Predictions of a model fitted to DFT for known or invented materials (not calculations)

With ML-r²SCAN, we obtain for Hf2Ru3Si4 (C2/c) a heat of formation of -0.8 eV/atom. Calculations on BaCdInAs2 (R-3m) with ML-r2SCAN+rVV10 yield a shear modulus G of 27 GPa. Calculations on the SrLa3Y2ScHfO12 (0 0 1) surface (P1) with ML-r²SCAN yield an E_surf of 1.2 J/m2. Calculations on crystalline YMgN2 on a-HfSiO4, with 7 O/nm² at the interface with ML-r²SCAN (remark: a learned potential made the glass; this method failed a lab check) yield an effective work function of 4.5 eV. Calculations on a monoclinic SrBi2O4(100)/orthorhombic Ca2Si(011) junction with ML-r2SCAN+rVV10 (remark: this method failed a lab check) yield a work of separation (WoS) of 0.8 J/m2. With ML-r²SCAN, we obtain for the Li2Se2O7 (0 1 0) surface (P-1) a valence band maximum below the vacuum level of 8.4 eV. With ML-r²SCAN, we obtain for Ra4Ba2Hf5TiTe18 (C2/m) a predicted bandgap of 0.2 eV. Calculations on the zinc fluoride (1 0 0) surface (P42/mnm) (from the bulk band edges) with ML-HSE yield a valence band maximum below the vacuum level of 10.4 eV. With ML-r2SCAN with HSE06's shift, we obtain for melt-quenched amorphous hafnium germanium silicon oxide (Hf0.52Ge0.31Si0.17O2) (remark: a learned potential made the glass; this method failed a lab check) a predicted optical gap E_opt from Tauc extrapolation of 5.4 eV. Calculations on Ge2MnSiSe4 (Pmn21) with ML-r2SCAN and HSE06 yield a static ε_r of 15. With ML-HSE06 on a learned potential's paths, we obtain for C diffusion via vacancies in C2H5K2NO5S2 (P21/c) (ion charge: 1, path: the easiest) a migration barrier of 1.2 eV. Calculations on Ba2CuO3 (Immm) with ML-r²SCAN yield an average linear thermal expansion coefficient at room temperature of 13 10⁻⁶/K. Calculations on W5Si3 on Si(110), with segregated Sn with ML-r2SCAN with HSE06 band edges (remark: this method failed a lab check) yield a φ_Bn of 0.5 eV. Calculations on AmTiO3Cl (P-1) with ML-r²SCAN yield a predicted bandgap of 0.4 eV. With an ML model of a learned potential, we obtain for amorphous Ge50Y40Sr10 oxynitride with 23% N a density of 4.6 g/cm³. With ML-r2SCAN+rVV10 with HSE06 band edges, we obtain for the monolayer α-In2Se3 (octahedral In down)/As(01-12) interface (remark: this method failed a lab check) a φ_Bn of -0.3 eV. With ML-HSE06+SOC, we obtain for ZnSe0.5625Te0.4375/Al0.0625Ga0.9375As0.75P0.25 on InAs(110) (remark: this method failed a lab check) a band offset CBM(Al0.0625Ga0.9375As0.75P0.25) − CBM(ZnSe0.5625Te0.4375) of -0.7 eV. With ML-r2SCAN+rVV10, we obtain for C14Cs14F4O (P-1) a hole effective mass of 7 m_e. Calculations on the interface of AlAs0.25P0.6875Sb0.0625 with In0.75Al0.25As, strained to GaAs (001) with ML-HSE06+SOC (remark: this method failed a lab check) yield a band offset CBM(In0.75Al0.25As) − CBM(AlAs0.25P0.6875Sb0.0625) of -0.1 eV. Calculations on scandium iodate (R-3) with ML-r2SCAN+rVV10 (remark: without LO-TO splitting) yield a highest phonon wavenumber at q = 0 (without LO–TO splitting) of 856 cm^-1. With ML-HSE, we obtain for LaIn7Ga16N24 (Pm) a heat of formation of -0.4 eV/atom. Calculations on Sr2Mg13Si3As3P11 (I-4m2) (for T = 300 K) with ML-r²SCAN yield an isotopically pure lattice thermal conductivity of 2.0 W m⁻¹ K⁻¹. With ML-r2SCAN+rVV10, we obtain for SSb7 (Pm) a shear modulus G of 16 GPa. Calculations on melt-quenched amorphous SiLaON (33.2 at.% Si, 2.1 at.% La, 55 at.% O and 9.7 at.% N) with ML-HSE (remark: a learned potential made the glass) yield a predicted band gap including tail states of 4.8 eV.